Machine-learning estimates, not calculations

monoclinic ZrO2, scandium substituting for zirconium next to a Cl_i interstitial by surrogate HSE06 (remark: shallow levels aren't counted) -> E(+1/0) − E_VBM 0.84 eV
wurtzite GaN (space group P63mc), complex of one In atom in place of a host Ga atom and the Ni_i defect at nearest-neighbour separation by estimated HSE06 (remark: shallow levels aren't counted) -> location of ε(+1/0) above the valence band edge 1.82 eV
c-Si, P_Si-C_i pair by ML-predicted HSE06 (remark: shallow levels aren't counted) -> transition level above valence band (0/-1) 0.89 eV
HfO2 (space group Pca21), nearest-neighbour configuration of one Fe atom in an interstitial position and the Lu_Hf substitutional defect by ML-predicted HSE06 (remark: shallow levels aren't counted) -> 0/-1 charge-state transition energy above the VBM 3.83 eV